CsCl-type TiBe was studied in ML-r²SCAN, where its bulk modulus equals 135 GPa.
V$_{2}$Ir$_{3}$Pt [#65] was studied in ML-r²SCAN, where its bulk modulus equals 304 GPa.